crystal, space group, case, functional, formation energy [eV]
Cs3CeY3Se8, R-3m, "neutral Y vacancy, Y-rich", ML-r2SCAN+rVV10, 8.99